Learned estimates of DFT results.

With ML-r2SCAN, we obtain for YMgZnAl (space group F-43m, no. 216) a zero point energy of 31.2 meV/atom. With ML-r2SCAN, we obtain for Ta2Nb5Al (space group I4/mmm, no. 139) a lowest plasma frequency of 4.07 eV.